Estimates, from a fitted model

# ML-estimated E_g [electron-volts]; ML-estimated Debye temperature [K]; ML-estimated volume per atom V₀ [Å^3]
Ce₀.₈Zr₀.₂O₂ 3.13, 460, 13.2
Sr8.007Si0.03Ge2.013Bi7.949Se24 0.71, 191, 28
Be₃Se₃BrO₈ 4.99, 329, 14.2
K3La(AsS4)2 (C2/c) 2.39, 199, 28
CaLi₂Nb₂O₇ 3.63, 537, 11.4
Ag₁.₉Cs₀.₁PdO₂ 0.41, 193, 14.0
Ta₀.₆Nb₀.₄NO 2.05, 525, 10.8
ZnIn₂Se₂.₁₆Te₁.₈₄ (I4̄2m) 1.56, 196, 29
GeS₀.₉₁Se₁.₀₉ 2.54, 191, 27
GdO₃Si 5.86, 452, 12.5
Ca₃Ag₂Hg₁₂Bi₂Te₁₉ 0.61, 142, 31
SrSiIn₂S₆ 2.98, 252, 23
CuKNbSe₃ 0.98, 193, 24
P₈O 1.41, 315, 21
KDy(TeO₃)₂ 3.64, 255, 17.3
CrSb₂Se₄ 0.62, 192, 25